Q: What does ML-r²SCAN+rVV10 give for Ge as a dilute alloying solute in Bi-II?
A: The solution energy relative to the elemental solute is 0.54 eV.